At the ML-r2SCAN with HSE06 band edges level, Mg on Ca's site in CaO (Fm-3m) (in the growth that favours it most) (remark: further charges may be stable) shows a formation energy (charge 0, Fermi level at VBM) of 0.7 eV.

According to ML-r2SCAN with HSE06 band edges, a native Se interstitial (Se_i) in trigonal Y2O2Se (#164) (in the growth regime where the defect forms most readily) (remark: further charges may be stable) has a formation energy (charge 0, Fermi level at VBM) of 4.2 eV.

At the ML-r2SCAN with HSE06 band edges level, a Nb substitutional on W (Nb_W) in monoclinic WZn2O4 (#15) (in the growth regime where the defect forms most readily) (remark: further charges may be stable) shows a formation energy (charge 0, Fermi level at VBM) of 1.2 eV.

According to ML-r2SCAN with HSE06 band edges, a Ni substitutional on Cu (Ni_Cu) in tetragonal CuBaSeF (#129) (in the growth regime where the defect forms most readily) (remark: further charges may be stable) has a formation energy (charge 0, Fermi level at VBM) of 0.6 eV.

According to ML-r2SCAN+rVV10 with HSE06 band edges, Cr on Hf's site in HfS2 (R-3m) (in the growth that favours it most) (remark: further charges may be stable) has a formation energy (charge 0, Fermi level at VBM) of 1.1 eV.

According to ML-r2SCAN with HSE06 band edges, a native O interstitial (O_i) in orthorhombic Ba2PO3Cl (#62) (in the growth regime where the defect forms most readily) (remark: further charges may be stable) has a formation energy (charge 0, Fermi level at VBM) of 2.1 eV.

According to ML-r2SCAN with HSE06 band edges, O on F's site in SrTaF7 (P21/m) (in the growth that favours it most) (remark: further charges may be stable) has a formation energy (charge 0, Fermi level at VBM) of 1.9 eV.

At the ML-r2SCAN+rVV10 with HSE06 band edges level, a Fe-on-Cd antisite defect (Fe_Cd) in rhombohedral CdFeSeS (#160) (in the growth regime where the defect forms most readily) (remark: further charges may be stable) shows a formation energy (charge 0, Fermi level at VBM) of 0.2 eV.